Predictions of a model fitted to DFT for known or invented materials (not calculations)

Q: What does ML-r2SCAN+rVV10 give for amorphous Y0.65Zr0.23Hf0.12O1.675 (remark: a learned potential made the glass)?
A: The mean coordination of the cations is 6.33.

Q: What does ML-r2SCAN+rVV10 give for amorphous SiSnMgOxNy (Si:Sn:Mg = 48:31:21, O:N = 63:37) (remark: a learned potential made the glass)?
A: The mean coordination of the cations is 4.60.

Q: What does ML-r2SCAN+rVV10 give for amorphous Sn0.5Te0.37Zr0.13O2 (remark: a learned potential made the glass)?
A: The mean coordination of the cations is 5.24.

Q: What does ML-r2SCAN+rVV10 give for amorphous Si66Cu22Mg12 oxide (remark: a learned potential made the glass)?
A: The mean coordination of the cations is 4.12.

Task: estimate the ML-r2SCAN+rVV10 result for amorphous In0.38Ga0.29Sn0.21Zn0.12O1.545 (remark: a learned potential made the glass).
Answer: mean coordination of the cations 5.26

Q: What does ML-r2SCAN+rVV10 give for amorphous W80Hf17Sn3 oxide (remark: a learned potential made the glass)?
A: The mean coordination of the cations is 5.25.

Task: estimate the ML-r2SCAN+rVV10 result for amorphous Al0.7Si0.17Y0.13O1.585 (remark: a learned potential made the glass).
Answer: mean coordination of the cations 4.70

Q: What does ML-r2SCAN+rVV10 give for amorphous SiYAlBOxNy (Si:Y:Al:B = 34:27:25:14, O:N = 58:42) (remark: a learned potential made the glass)?
A: The mean coordination of the cations is 4.54.

Q: What does ML-r2SCAN+rVV10 give for amorphous Zn0.5Ga0.42Ge0.08O1.29 (remark: a learned potential made the glass)?
A: The mean coordination of the cations is 4.34.

Task: estimate the ML-r2SCAN+rVV10 result for amorphous Sn0.52In0.23Al0.16Ga0.09O1.76 (remark: a learned potential made the glass).
Answer: mean coordination of the cations 5.56

Q: What does ML-r2SCAN+rVV10 give for amorphous Ta0.48Nb0.3La0.22O2.28 (remark: a learned potential made the glass)?
A: The mean coordination of the cations is 6.11.

Q: What does ML-r2SCAN+rVV10 give for amorphous Si0.77W0.14P0.09O2.185 (remark: a learned potential made the glass)?
A: The mean coordination of the cations is 4.20.